Ag2 Be10 Cu3 Ga5 S20 (P-1, No. 2) was studied in ML-r2SCAN, where its static relative permittivity equals 9.2.
the junction between Sr0.5Ba0.5TiO3 and CaHfO3 (substrate: LaAl0.25Sc0.75O3(001)) was studied in an ML model of a dielectric-dependent hybrid+SOC (remark: this method failed a lab check), where its VBM of Ba0.5Sr0.5TiO3 relative to CaHfO3 equals 0.81 eV.
Al1 Ba2 H2 Lu1 O4 (C2, No. 5) was studied in ML-r2SCAN, where its estimated bandgap energy equals 4.32 eV.
Within ML-HSE06, V_N in zincblende aluminium nitride (remark: further charges may be stable) is found to have an acceptor level (0/-) above E_v of 4.57 eV.